- K2Ni3Ge5O14 [P-1, no. 2]: ML-r²SCAN+U conduction-band effective mass 0.41 m₀
- amorphous B52Al37Nb11 oxide: ML-r²SCAN+rVV10 (remark: a learned potential made the glass) formation energy per atom -2.79 eV per atom
- Ag3Sn on GaN(10-10): ML-r²SCAN with HSE06 band edges (remark: this method failed a lab check) n-SBH 1.16 eV
- 1L MoSi2N4/TiC(100): ML-r²SCAN+rVV10 with HSE06 band edges (remark: this method failed a lab check) n-SBH 0.77 eV
- MgCd2O3 [Cc, no. 9], neutral O vacancy (V_O), O-rich: ML-r²SCAN formation energy E_f 3.25 eV
- KBaBTi2ReO9 [P4mm, no. 99]: ML-r²SCAN+U ΔEf -2.77 eV per atom
- Y2AuAg [Fm-3m, no. 225]: ML-r²SCAN+rVV10 G-modulus 32.7 GPa
- In7UO6 [R3, no. 146]: ML-r²SCAN+U conduction-band effective mass 0.74 m₀